Estimates, from a fitted model

For each compound: ML-estimated formation enthalpy [eV atom⁻¹]; ML-estimated heat conductivity [W/(m K)]; ML-estimated bulk modulus [GPa]
BH2: 0.00 6.5 7.0
Mo8Ta: -0.08 120 260
W2O3: -1.71 15 280
Pb3Cu: 0.06 21 48
P-1 Ga4As2O11: -1.95 7.9 110
La3Si2O8F: -3.72 2.6 120
K3Sn2F10: -2.92 2.7 26
HfBaF6: -4.14 2.1 50